Surrogate-model predictions

We ran ML-estimated HSE06 on the B–N complex (B_Ga–N_O) in InGaZnO4 (P2/m, no. 10) (alloy with ordered site occupancy) and found that its binding energy (positive if they attract) (Fermi level at the valence band's top) is 1.41 eV.
When Si on O's site next to interstitial H in HfO2 (Pca21) is calculated with surrogate HSE06, the binding energy (positive if they attract) (Fermi level at mid-gap) is 1.11 eV.
We ran surrogate HSE06 on the Ta–F complex (Ta_Ga–F_i) in GaN and found that its binding energy (positive if they attract) (between neutral defects) is 3.3 eV.
When migration of the Ti_Si–V_Si pair in 3C-SiC (neutral charge state) is calculated with ML-estimated r2SCAN, the migration barrier is 5.29 eV.